Estimates, from a fitted model

Columns: ML-estimated lattice thermal conductivity [W/(m K)]; ML-estimated coefficient of thermal conductivity [W/(m K)]; ML-estimated bulk modulus [GPa]; ML-estimated Young's modulus [GPa]
SbCl3O | 1.0 1.08 13.4 20
CeCu0.36Au0.75As2 (space group No. 129) | 1.9 2.65 89 100
CuIn0.69Al0.31Te2 | 3.7 2.52 46.1 54
In2Ca5As6 (space group No. 62) | 1.5 1.49 51 73
Sn2MnSe4 | 0.9 0.99 36.2 42
Nb2KAsSe10 | 0.9 0.85 21.7 31
Hf0.96Sc0.08Mn1.06P0.9 | 10 6.4 158 250
Ba3GaSb3 | 0.8 0.86 30.6 46
Pr0.9Fe3.9Os0.1Sb12 | 1.2 1.53 91 140
Mg3Sb1.6Bi0.4 | 0.9 1.31 41.3 39
MgTiPd2Sn2 (space group No. 216) | 2.9 1.99 104 120
Bi3NiZnGd7 | 1.6 1.33 55 71
BaHgSnSe4 (space group Pnn2) | 0.50 0.470 27.7 38
Zn6Pr2Ca3P8 | 2.7 2.21 68 100
Cu0.7Ag0.3InTe2 | 2.1 1.78 39.8 48
BaMg2As2 | 5.1 4.95 44.8 80